# Surrogate-model predictions (not calculations)

With ML-DFT (r2SCAN), we obtain for tetragonal Ti2NiAgAu2Al2 (P-4m2, No. 115) a lowest bare plasma energy over all polarisations of 3.52 eV.
With ML-DFT (r2SCAN), we obtain for tetragonal MnCu12Zn3 (P4/mmm, No. 123) a lowest bare plasma energy over all polarisations of 5.93 eV.
Calculations on triclinic AlRu2Pd (P1, No. 1) with ML-DFT (r2SCAN) yield a lowest bare plasma energy over all polarisations of 2.32 eV.
With ML-DFT (r2SCAN), we obtain for monoclinic Ba3GaAlSi2 (P2_1/m, No. 11) a lowest bare plasma energy over all polarisations of 0.74 eV.
Calculations on monoclinic La3Zn6Pt2Rh4 (C2, No. 5) with ML-DFT (r2SCAN) yield a lowest bare plasma energy over all polarisations of 2.72 eV.
Calculations on orthorhombic MgAg4Bi (Pmmm, No. 47) with ML-DFT (r2SCAN) yield a lowest bare plasma energy over all polarisations of 5.70 eV.
Calculations on rhombohedral SrRh (R-3m, No. 166) with ML-r2SCAN+rVV10 yield a lowest bare plasma energy over all polarisations of 1.53 eV.
With ML-DFT (r2SCAN), we obtain for monoclinic BaCr5Hg2BiP3 (Cm, No. 8) a lowest bare plasma energy over all polarisations of 0.89 eV.
Calculations on orthorhombic Y4CO3 (Cmmm, No. 65) with ML-DFT (r2SCAN) yield a lowest bare plasma energy over all polarisations of 4.84 eV.
With ML-DFT (r2SCAN), we obtain for orthorhombic Ga2PtTe2 (Ibam, No. 72) a lowest bare plasma energy over all polarisations of 1.10 eV.
With ML-DFT (r2SCAN), we obtain for monoclinic Ba2Mg3Cu2 (C2/m, No. 12) a lowest bare plasma energy over all polarisations of 2.95 eV.
With ML-DFT (r2SCAN), we obtain for ZrAl5NiIr4Pt4 (Pmm2) a lowest bare plasma energy over all polarisations of 2.58 eV.
With ML-DFT (r2SCAN), we obtain for hexagonal Zr5Cu3B (P6_3/mcm, No. 193) a lowest bare plasma energy over all polarisations of 1.98 eV.
Calculations on orthorhombic Dy2IrB6 (Pbam, No. 55) with ML-DFT (r2SCAN) yield a lowest bare plasma energy over all polarisations of 2.01 eV.
With ML-DFT (r2SCAN), we obtain for Hf6Ag2B (P-62m) a lowest bare plasma energy over all polarisations of 1.99 eV.
Calculations on SrAu6Sb2 (P4/mmm) with ML-DFT (r2SCAN) yield a lowest bare plasma energy over all polarisations of 4.63 eV.
With ML-DFT (r2SCAN), we obtain for Ti3NbMo4 (P4/mmm) a lowest bare plasma energy over all polarisations of 6.09 eV.
With ML-DFT (r2SCAN), we obtain for Ca2Pd3RhAl4 (P-4m2) a lowest bare plasma energy over all polarisations of 4.04 eV.
With ML-DFT (r2SCAN), we obtain for tetragonal YPd6Ge (P4/mmm, No. 123) a lowest bare plasma energy over all polarisations of 3.46 eV.
Calculations on CaAu2ZnAl (P4/nmm) with ML-DFT (r2SCAN) yield a lowest bare plasma energy over all polarisations of 4.40 eV.
With ML-DFT (r2SCAN), we obtain for Hf14Sc2Al21Ga3Fe8 (I4mm) a lowest bare plasma energy over all polarisations of 1.33 eV.
Calculations on tetragonal Ta2Rh9Ag (P4/mmm, No. 123) with ML-DFT (r2SCAN) yield a lowest bare plasma energy over all polarisations of 4.15 eV.
Calculations on hexagonal Ta4TlB2S (P-6m2, No. 187) with ML-DFT (r2SCAN) yield a lowest bare plasma energy over all polarisations of 2.61 eV.
With ML-DFT (r2SCAN), we obtain for orthorhombic Pt3IrIn2 (Cmmm, No. 65) a lowest bare plasma energy over all polarisations of 3.49 eV.
With ML-DFT (r2SCAN), we obtain for tetragonal WPd2Ag (P4/mmm, No. 123) a lowest bare plasma energy over all polarisations of 5.58 eV.
Calculations on Ca2Mn2Sn2C (I4/mmm) with ML-r2SCAN+rVV10 yield a lowest bare plasma energy over all polarisations of 1.70 eV.
With ML-DFT (r2SCAN), we obtain for trigonal Cr2W4Mo3 (P-3m1, No. 164) a lowest bare plasma energy over all polarisations of 5.46 eV.
Calculations on rhombohedral SrIn3PdAu5 (R3m, No. 160) with ML-DFT (r2SCAN) yield a lowest bare plasma energy over all polarisations of 3.78 eV.
Calculations on orthorhombic NdCuB4 (Imma, No. 74) with ML-DFT (r2SCAN) yield a lowest bare plasma energy over all polarisations of 3.02 eV.
With ML-DFT (r2SCAN), we obtain for Sr2CuAgZn (Cm) a lowest bare plasma energy over all polarisations of 2.88 eV.
With ML-DFT (r2SCAN), we obtain for trigonal Ta3NbC2S2 (P3m1, No. 156) a lowest bare plasma energy over all polarisations of 3.46 eV.
Calculations on tetragonal La6Ta6In9AgPd (P4/nmm, No. 129) with ML-DFT (r2SCAN) yield a lowest bare plasma energy over all polarisations of 1.33 eV.